# Neural-network predictions for materials that may not exist

Compound & Symmetry & Theory & Electron effective mass [m_e] \\
\hline
ordered HgIn0.25Ga1.75O4 & C2/m & ML-r2SCAN & 0.237 \\
Hg3Se2F2 & I213 & ML-r2SCAN & 0.37 \\
Tl2Pb7O15 & Pbca & ML-r2SCAN & 0.44 \\
Rb2VAgO4 & Pnma & ML-r2SCAN & 4.1 \\
Sr5Li6Ce3S2O18 & C2/m & ML-r2SCAN & 42 \\
Mg3GaAs3 & Pnma & ML-r2SCAN & 0.28 \\
LiVOsGe & F-43m & ML-r2SCAN & 0.49 \\
BaAgAuSnS4 & C2 & ML-r2SCAN+rVV10 & 0.41 \\
HgGe(AsO4)(OH) & Pnma & ML-r2SCAN & 0.34 \\
CrRuF6 & R-3 & ML-r2SCAN+U & 11.2 \\
HfZrPH2N & P-1 & ML-HSE06 with spin-orbit coupling where it matters, over all directions & 0.53 \\
H4TeO5 & I4/m & ML-r2SCAN & 0.57 \\
Rb3Ge2Bi3Se8S2 & P-1 & ML-r2SCAN+rVV10 & 0.56 \\
K7MnCu8C16 & R3 & ML-r2SCAN & 1.28 \\
BaZn2Co3S3O3 & P-3m1 & ML-r2SCAN & 4.9 \\
TlNdAs4O12 & P21/c & ML-r2SCAN & 1.03 \\